Surrogate-model predictions

Fd-3m NdPt2(100) on Pnma TiB(001) / ML-predicted r2SCAN+rVV10 / ideal work of separation 3.76 J/m2
TbMg(100) on a TaN(10-11) (P-6m2) substrate / ML-predicted r2SCAN+rVV10 / ideal work of separation 3.51 J/m2
Ti8C5(0001) on a SiS2(100) substrate / ML-predicted r2SCAN+rVV10 (remark: this method failed a lab check: work of separation) / ideal work of separation 2.54 J/m2
I41md TaAs(103) on P-421m AgYTe2(100) / ML-predicted r2SCAN+rVV10 (remark: this method failed a lab check: work of separation) / ideal work of separation 0.63 J/m2